These calculated values have been blurred a little, so none is exact

[approximate DFT-HSE06] diamond cubic elemental silicon in Fd-3m, S–O defect pair (S(Si)–O(i)): pair binding energy (> 0 is attractive) for neutral defects = 0.32 eV
[approximate DFT-HSE06] wurtzite gallium mononitride in P63mc, In–S defect pair (In(Ga)–S(N)): pair binding energy (> 0 is attractive) for Fermi level at the valence band maximum = -0.16 eV
[approximate DFT-HSE06] rutile titanium(IV) oxide in P42/mnm, H–H defect pair (H(i)–H(i)) (remark: sensitive to the host's soft mode): pair binding energy (> 0 is attractive) for Fermi level in the middle of the gap = 0.22 eV
[approximate DFT-HSE06] diamond-cubic Ge in Fd-3m, Sn on Ge's site next to interstitial F: pair binding energy (> 0 is attractive) for neutral defects = 0.28 eV
[approximate DFT-HSE06] alpha-aluminum(III) oxide in R-3c, Ge–Hf defect pair (Ge(Al)–Hf(Al)): pair binding energy (> 0 is attractive) for Fermi level at the valence band maximum = -0.17 eV
[approximate DFT-HSE06] α-quartz silicon(IV) oxide in P3221, C–vacancy defect pair (C(Si)–V(Si)) (remark: C_Si–v_Si(0) may not be converged; C_Si–v_Si can rearrange into a lower defect): pair binding energy (> 0 is attractive) for Fermi level at the valence band maximum = -0.24 eV
[approximate DFT-HSE06] monoclinic hafnium(IV) oxide, Si–Si defect pair (Si(Hf)–Si(Hf)): pair binding energy (> 0 is attractive) for neutral defects = 0.83 eV
[approximate DFT-HSE06] tungstenite (tungsten(IV) sulfide) in P63/mmc, N–Re defect pair (N(S)–Re(W)) (remark: the donor level of Re_W is probably too deep): pair binding energy (> 0 is attractive) for Fermi level at the valence band maximum = -0.04 eV
[approximate DFT-HSE06] zincblende aluminium arsenide, Be–H defect pair (Be(Al)–H(i)) (remark: Be_Al–H_i(-2) is lower with its parts further apart): pair binding energy (> 0 is attractive) for Be(Al) (q = -1) + H(i) (q = -1) ⇌ (Be(Al)-H(i)) (q = -2) = -0.12 eV
[approximate DFT-HSE06] 2H-MoS2 in P63/mmc, F on S's site next to Ti on Mo's site: pair binding energy (> 0 is attractive) for neutral defects = 0.73 eV
[approximate DFT-HSE06] beta-gallium sesquioxide, In–O defect pair (In(Ga)–O(i)): pair binding energy (> 0 is attractive) for In(Ga) (q = 0) + O(i) (q = 0) ⇌ (In(Ga)-O(i)) (q = 0) = 0.11 eV
[approximate DFT-HSE06] cubic diamond (carbon), Al–Mg defect pair (Al(C)–Mg(C)): pair binding energy (> 0 is attractive) for Fermi level in the middle of the gap = 2.95 eV
[approximate DFT-HSE06] zinc-blende ZnSe in F-43m, N on Se's site next to a vacancy of Zn (remark: the host may rearrange around N_Se–v_Zn(0); N_Se–v_Zn can rearrange into a lower defect): pair binding energy (> 0 is attractive) for neutral defects = 1.08 eV
[approximate DFT-HSE06] cubic boron monoarsenide, As–Be defect pair (As(B)–Be(B)): pair binding energy (> 0 is attractive) for As(B) (q = +2) + Be(B) (q = -1) ⇌ (As(B)-Be(B)) (q = +1) = 0.97 eV
[approximate DFT-HSE06] wurtzite ZnO in P63mc, N on O's site next to Sn on Zn's site: pair binding energy (> 0 is attractive) for Fermi level at the conduction band minimum = 1.79 eV
[approximate DFT-HSE06] rhombohedral lanthanum aluminium oxide in R-3c, Mg–vacancy defect pair (Mg(Al)–V(O)): pair binding energy (> 0 is attractive) for Mg(Al) (q = -1) + V(O) (q = 0) ⇌ (Mg(Al)-V(O)) (q = -1) = 0.22 eV
[approximate DFT-HSE06] c-diindium trioxide, C–C defect pair (C(O)–C(O)) (remark: a level of C_O–C_O may be missing): pair binding energy (> 0 is attractive) for neutral defects = 5.16 eV
[approximate DFT-HSE06] wurtzite aluminium nitride in P63mc, Be–Ca defect pair (Be(Al)–Ca(Al)): pair binding energy (> 0 is attractive) for neutral defects = 0.31 eV
[approximate DFT-HSE06] 4H-carborundum in P63mc, Si–vacancy defect pair (Si(C)–V(C)) (remark: Si_C–v_C can rearrange into a lower defect): pair binding energy (> 0 is attractive) for neutral defects = 1.92 eV
[approximate DFT-HSE06] cubic yttrium sesquioxide in Ia-3, Si–Zr defect pair (Si(Y)–Zr(Y)) (remark: some electrons of Si_Y(-2) may be the host's own): pair binding energy (> 0 is attractive) for Fermi level at the conduction band minimum = 0.11 eV
[approximate DFT-HSE06] boron nitride (BN) in F-43m, Be–vacancy defect pair (Be(B)–V(N)) (remark: v_N can rearrange into a lower defect): pair binding energy (> 0 is attractive) for Be(B) (q = -1) + V(N) (q = +1) ⇌ (Be(B)-V(N)) (q = 0) = 1.78 eV
[approximate DFT-HSE06] alpha-tin(II) oxide, In–N defect pair (In(Sn)–N(O)): pair binding energy (> 0 is attractive) for In(Sn) (q = -1) + N(O) (q = -1) + 2 h⁺ ⇌ (In(Sn)-N(O)) (q = 0) = -0.01 eV
[approximate DFT-HSE06] HfZrO4 in Pc, Sc on Hf's site next to a vacancy of O, an ordered alloy: pair binding energy (> 0 is attractive) for neutral defects = 3.73 eV
[approximate DFT-HSE06] disilicon dinitride oxide (Si2N2O) in Cmc21, B–vacancy defect pair (B(Si)–V(N)) (remark: B_Si–v_N can rearrange into a lower defect; v_N can rearrange into a lower defect): pair binding energy (> 0 is attractive) for B(Si) (q = -1) + V(N) (q = -1) ⇌ (B(Si)-V(N)) (q = -2) = -1.09 eV